compound & symmetry & case & method & surface energy per unit area [J/m2] \\
\hline
Ag4ZnN & Pnma & (210) surface & ML-RPBE & 0.53 \\
lithium aluminum molybdenum oxide (LiAlMo2O8) & P-1 & (104)-oriented surface & ML-DFT (r2SCAN) & 0.43 \\
Cu3TaTeSe2S & Cm & (001) surface & ML-r2SCAN+rVV10 & 0.56 \\
Gd2Ta2S5N2 & I4122 & (213) surface & ML-DFT (r2SCAN) & 0.76 \\
Sc2InSn3 & I41/amd & (001) surface & ML-DFT (r2SCAN) & 0.81 \\
Y2BC2 & I4/mmm & (001) surface & ML-r2SCAN+rVV10 & 1.90 \\
Ti3W4C7 & R-3m & (0001) surface & ML-DFT (r2SCAN) & 3.64 \\
tin sulfide (SnS2) & I4/mcm & (110)-oriented surface & ML-DFT (r2SCAN) & 0.16 \\
Al4As5Te3 (11-1) & P1 & - & ML-DFT (r2SCAN) & 0.42 \\
Rb2PdSi5S12 & P4/n & (100) surface & ML-DFT (r2SCAN) & 0.10 \\
TiSeI (10-2) & P2_1/m & - & ML-r2SCAN+rVV10 & 0.22 \\
Rb3GeTe3 & C2/m & (11-1) surface & ML-r2SCAN+rVV10 & 0.28 \\
InGa3NiAg6Pt3 (001) & C2/m & - & ML-DFT (PBEsol) & 0.96 \\
beryllium oxide (BeO) & P6_3/mmc & (10-10)-oriented surface & ML-DFT (r2SCAN) & 0.90 \\
Mg-Pt-Ga compound MgPtGa2 & Cmcm & (010)-oriented surface & ML-DFT (r2SCAN) & 0.98 \\
zinc manganese sulfide (ZnMnS2) & R3m & (11-20)-oriented surface & ML-r2SCAN+rVV10 & 0.71 \\